Estimates, from a fitted model

# ML-estimated lattice constant a [angstroms]; ML-estimated thermal conductivity [W/(cm K)]; ML-estimated modulus of compression [GPa]; ML-estimated indentation hardness [GPa]; ML-estimated heat of formation [eV/atom]
K2LiFeF6 [Fm-3m, #225] = 7.0 0.0256 49 2.3 -2.96
Rb3Ca0.11Mg0.89MnN3 [R-3, #148] = 8.0 0.0162 36 2.6 -0.42
DyBr [Pm-3m, #221] = 3.93 0.0176 38 1.7 -1.53
LuFe3 [Pm-3m, #221] = 4.73 0.160 120 5.0 -0.13
Er4SbIr [F-43m, #216] = 10.0 0.0132 76 4.3 -0.87
BaCuAsF [P4/nmm, #129] = 4.19 0.0180 63 2.6 -1.91
Si4Rh3 [I4/mmm, #139] = 5.34 0.198 190 11 -0.65
MgS0.05O0.95 [Fm-3m, #225] = 4.66 0.209 160 7.6 -3.06
Ba2CoMoSe6 [Fm-3m] = 9.6 0.0060 53 2.6 -1.14
Bi1.99Mn0.65S5Si0.06Sn1.01 [P-3m1] = 5.69 0.0080 40 1.4 -0.50
EuW3 [R-3m] = 6.24 0.164 170 5.6 0.19
TlTmTe2 [R-3m, #166] = 4.38 0.0100 34 1.3 -1.12
Cs2TeS3O12 [P31c, #159] = 8.2 0.0101 23 2.5 -1.65
Mn1.8Cr0.2CoO4 [Fd-3m] = 8.3 0.0477 180 8 -1.89
Mn0.38Pb0.43Bi2.19Te3.6S0.4 [R-3m] = 4.35 0.0088 38 0.8 -0.26
EuAu3Ge7 [R-3c] = 8.6 0.081 80 3.9 -0.23
CaFe1.235Ru0.1995Ir0.4655As2 [I4/mmm, #139] = 4.10 0.0223 71 4.2 -0.63
NdMn2.22Fe3.78Ge6 [P6/mmm] = 5.53 0.0324 130 7.8 -0.32
Ba5Sb4O15 [P-3m1, #164] = 6.03 0.0241 110 6.2 -2.46
ZnSbTe [P213, #198] = 6.7 0.0243 39 2.4 -0.31
Ba4NbZn3O12 [R-3m, #166] = 6.20 0.0143 110 5.7 -2.46
Bi2Zr2S7 [Fm-3m] = 7.0 0.0107 45 2.0 -1.09
ZrCuSe2 [Fm-3m, #225] = 4.96 0.0227 65 2.4 -1.06
SrPdNiH4 [P213, #198] = 6.7 0.192 59 3.3 -0.38